This document contains no calculations or measurements, only machine-learned estimates of what each named method would give. Some random noise has been added.

Surrogate DFT (r2SCAN) dopant segregation energy (positive if the dopant prefers the semiconductor interior to every interface site) for the TiIr/Si (110) heterointerface hosting substitutional carbon on the Si site (remark: an idealized interface): about -0.5 eV.
For a-La₂O₃ on Si (001) with gallium at a site normally held by Si at the interface (remark: an idealized interface; a learned potential made the glass), we find the surrogate DFT (r2SCAN) interfacial dopant segregation energy to be -0.1 eV.
Method: surrogate DFT (r2SCAN); property: segregation energy (minimum dopant energy over interface sites minus its energy within the semiconductor); structure: an extra fluorine atom between lattice sites at the buried interface of Ni₃Ge (Cu3Au type)-covered Si (110) (remark: an idealized interface); value: -1.36 eV.
The value we adopt for the surrogate DFT (r2SCAN) interface segregation energy (referenced to the dopant inside the semiconductor, negative if the best interface site attracts it) of the In_Si substitutional defect at the Si (110) face beneath a layer of Hf (hcp) (remark: an idealized interface) is -1.7 eV.
Turning to an extra tungsten atom between lattice sites in the interfacial region of a-Dy₂O₃/SiGe (001) (remark: an idealized interface; a learned potential made the glass), the surrogate DFT (r2SCAN) segregation energy (best interface site versus semiconductor bulk, negative values favour pile-up) amounts to about -3.4 eV.
At the surrogate DFT (r2SCAN) level, the interfacial segregation energy for magnesium on a host lattice site placed at the Pd-on-SiGe (110) interface (remark: an idealized interface) is -2.9 eV.
Surrogate DFT (r2SCAN) interface segregation energy (lowest-energy interface site minus semiconductor bulk site) for platinum at an interstitial site at an interface site in the BaSi/Si (001) stack (remark: an idealized interface): about -2.89 eV.
Next is phosphorus occupying one Si site at an interface site in the Pd (fcc)/Si (110) stack (remark: an idealized interface), where surrogate DFT (r2SCAN) puts the dopant segregation energy (best interface site relative to the semiconductor interior, negative if the interface is preferred) at -1.9 eV.
If you need the energy of segregation (dopant at the optimal interface site minus dopant in the semiconductor) for the GdSi₂/Si (110) heterointerface hosting interstitial fluorine (remark: an idealized interface), surrogate DFT (r2SCAN) gives -3.5 eV.
Entry for bismuth on the Si sublattice located at the Si (110)/Nb₃Rh (relaxed from COD 1538197) boundary (remark: an idealized interface): surrogate DFT (r2SCAN) segregation energy = -1.5 eV.
Surrogate DFT (r2SCAN) predicts the segregation energy (minimum dopant energy over interface sites minus its energy within the semiconductor) for tin on the Ge sublattice at the buried interface of Mo₃Ge-covered Ge (110) (remark: an idealized interface) to be 0.0 eV.
In the surrogate DFT (r2SCAN) description of an interface between Ir and Si (001) containing interstitial iron (remark: an idealized interface), the minimum segregation energy (interface minus semiconductor interior, at the most favourable site) is about -2.9 eV.
The surrogate DFT (r2SCAN) prediction for the dopant segregation energy (best interface site relative to the semiconductor interior, negative if the interface is preferred) of one copper atom in an interstitial position at the interface between YGe (CrB type) and Si (111) (remark: an idealized interface) is -2.0 eV.
